- rhombohedral Al6Ge5 (10-11)/orthorhombic SrZnO2 (001) interface: ML-r2SCAN+rVV10 interface dipole Δ 1.56 eV
- tetragonal Cu2ZnGeS4 (110)/cuprite Cu2O (110) interface: ML-r2SCAN+rVV10 interface dipole Δ 0.53 eV
- orthorhombic KNbO3 (100)/cubic RbF (100) interface: ML-r2SCAN+rVV10 interface dipole Δ 0.27 eV
- ε-GaSe (0001)/orthorhombic BaI2 (001) interface: ML-r2SCAN+rVV10 interface dipole Δ -0.19 eV
- cubic LaP (100)/orthorhombic CaMnO3 (010) interface: ML-r2SCAN+rVV10 interface dipole Δ -2.34 eV
- cubic CaO (100)/tetragonal AgGaS2 (110) interface: ML-r2SCAN+rVV10 interface dipole Δ -2.41 eV
- bcc Cs (110)/tetragonal SnO2 (100) interface: ML-r2SCAN+rVV10 interface dipole Δ -3.61 eV
- P63/mmc AuSn(10-11) on Fd-3m Ge(100): ML-r2SCAN+rVV10 interface dipole Δ 0.02 eV
- Cc Cu2SiS3(010) on I4/mmm SrO2(001): ML-r2SCAN+rVV10 interface dipole Δ 1.04 eV
- P-3m1 HfS2(0001) on Cc Cu2SiS3(010): ML-r2SCAN+rVV10 interface dipole Δ 0.10 eV
- trigonal CaMg2Bi2 (0001)/tetragonal HgCdTe2 (001) [zincblende (100)] interface: ML-r2SCAN+rVV10 interface dipole Δ -0.56 eV
- bcc Li (110)/orthorhombic Ba3P4 (110) interface: ML-r2SCAN+rVV10 interface dipole Δ 0.86 eV
- rock-salt CdO (100)/tetragonal CuInSe2 (110) interface, coincidence cell 2: ML-r2SCAN+rVV10 interface dipole Δ -1.03 eV
- cubic ZrN (100)/cubic InSb (110) interface: ML-r2SCAN+rVV10 interface dipole Δ -2.27 eV
- rhombohedral Cs2O (10-14)/ferroelectric orthorhombic ZrO2 (100) interface: ML-r2SCAN+rVV10 interface dipole Δ -3.23 eV
- Pm-3m TmMg(100) on Fd-3m Mg2GeO4(110): ML-r2SCAN+rVV10 interface dipole Δ -1.24 eV